ML-HSE06 predicts that Co1 Ni1 O12 V4 in C2 has a predicted energy band gap of 3.26 eV. ML-HSE06 predicts that Ba2 Ca1 Mo1 O9 V2 in Fm-3m has a predicted energy band gap of 0.95 eV. ML-HSE06 gives La2 O2 Sc4 Si3 in I4/mmm a predicted energy band gap of 0.00 eV. ML-HSE06 gives Cs2Pt(CN)4Br2 in C2/c a predicted energy band gap of 3.64 eV. ML-HSE06 predicts that Rb2 S4 Sb1 Y1 in C2/m has a predicted energy band gap of 2.19 eV. ML-HSE06 predicts that Rb2FeCl2F2 in P1 has a predicted energy band gap of 3.98 eV. ML-HSE06 predicts that Li3SmTi2Ta2O12 in Pn-3 (remark: 4f levels left out) has a predicted energy band gap of 4.19 eV. ML-HSE06 predicts that Hf1 Na1 Sc1 Te3 in P21/m has a predicted energy band gap of 0.00 eV. ML-HSE06 gives F12 Mn3 V5 in P-62m a predicted energy band gap of 2.21 eV. ML-HSE06 predicts that Ba2 Ga1 Nb2 O10 Sc1 in P21 has a predicted energy band gap of 4.50 eV. ML-HSE06 predicts that Al2 Ca2 N4 Sr1 in C2 has a predicted energy band gap of 3.51 eV. ML-HSE06 predicts that Bi1 Cl6 Cs1 Na2 in R3 has a predicted energy band gap of 5.07 eV. ML-HSE06 predicts that Ba5 F13 I1 La1 Na1 in P-1 has a predicted energy band gap of 5.87 eV. ML-HSE06 gives Ba1 Sn2 Te2 in Cc a predicted energy band gap of 0.81 eV. ML-HSE06 gives Ba5 Pd2 Ra5 S8 in I4/mmm a predicted energy band gap of 1.59 eV. ML-HSE06 predicts that Ca1 Cl6 Li2 Mn1 in R3 has a predicted energy band gap of 5.62 eV. ML-HSE06 predicts that As12 Ga4 Mg12 Rb4 Sn1 in I23 has a predicted energy band gap of 1.37 eV. ML-HSE06 gives Al3 Fe1 Mg2 O8 in Imm2 a predicted energy band gap of 3.77 eV. ML-HSE06 predicts that F6 Fr2 Na1 Ru1 in Fm-3m has a predicted energy band gap of 2.67 eV. ML-HSE06 predicts that Cl6 Li1 Rb2 Rh1 in P-3m1 has a predicted energy band gap of 3.40 eV. ML-HSE06 predicts that K3 S2 Se2 Ta1 in Fmm2 has a predicted energy band gap of 3.11 eV. ML-DD-RSH-CAM with spin-orbit coupling predicts that Mn1 O1 S1 Sr1 in Cmc21 has a predicted energy band gap of 4.50 eV. ML-HSE06 gives Ga5 Rb1 Se8 in Pbca a predicted energy band gap of 2.41 eV. ML-HSE06 gives La31CoO32Se16 in P4mm a predicted energy band gap of 1.77 eV.